Rough figures, taken from calculations and perturbed at random

Calculations on the Nb_Hf substitutional defect directly beside the Y_Hf substitutional defect in monoclinic HfO2 with approximate HSE06 yield a binding energy (positive if they attract) (between neutral defects) of 3.27 eV.